Estimates from a network trained on simulations for real and hypothetical materials (not calculations).

- (0001)-oriented Al2FeF surface in P6/mmm: ML-r2SCAN meta-GGA E_surf 0.22 J/m^2
- In5Se8 in P-42m, (001) surface: ML-r2SCAN+rVV10 E_surf 0.19 J/m^2
- (102)-oriented Ca2Zn3Cd3Se8 surface in Pm: ML-r2SCAN meta-GGA E_surf 0.38 J/m^2
- (10-10)-oriented HfWBeO surface in P63mc: ML-r2SCAN meta-GGA E_surf 2.07 J/m^2